Crystal  Theory  Valence band discontinuity ΔEv (positive if higher in AlGaAs2) [eV]
AlGaAs2 (100) [P-4m2] [zincblende (110)] on a CaBr2 (100) [Pnnm] substrate  ML-r2SCAN+rVV10 with HSE06 band edges  2.57